# Predictions of a model fitted to DFT

NiHf11O24 in P-1 was studied in ML-r2SCAN shifted to the HSE06 gap, where its n∞ equals 2.22.